Estimates, from a fitted model

Columns: ML-estimated formation enthalpy [eV/atom]; ML-estimated thermal conductivity λ [W m⁻¹ K⁻¹]
NaCaAg3P2Se8 | -0.58 0.412
Cs2LiCeF6 (Fm-3m) | -3.60 1.06
Na6Br4O7 | -1.11 1.48
PdCe2SrO5 | -3.02 2.60
TiV2 | -0.04 16.1
Te0.8S0.2 | 0.00 1.28
K2OsBr4 | -1.23 0.82
Ba6Ca6Ga3N11 | -0.86 1.71
Ti4Sn | -0.30 3.88
Ir2Ti (I4/mcm) | -0.63 19.1
SnCd2 (Fm-3m) | -0.01 38.2
CrNd2CaB2O10 | -3.03 2.04
CeTeO4 (I41/amd) | -2.46 2.99
Sc5N3 | -1.69 30.5
Eu5Ge4 (Pnma) | -0.81 1.06
FCu2 | -0.85 50
H12WSe2S4N14 | 0.14 1.65
Cl6GdK2Na | -2.41 1.12
Al9Ni3Sc | -0.48 26.6
Mg8Te | -0.23 32.5
AgTi2TlTe4Se | -0.65 0.431
BaAlSiO4F | -3.56 3.11
RbH3S2 | -0.58 1.66
MoNa3N3 | -0.47 4.07